Na₂UTe₂Cl₄ [C2/m] | ML-r²SCAN shifted to the HSE06 gap + SOC | ν$_d$ 8